Learned estimates of DFT results for known or invented materials (not calculations):

ML-r2SCAN run on Ba2Nb2O7 [C2/m] finished: electron polaron coupling constant α = 3.22
ML-HSE06 run on cubic double perovskite Sr2CrSbO6 finished: normal-incidence reflectivity from ε∞ = 0.113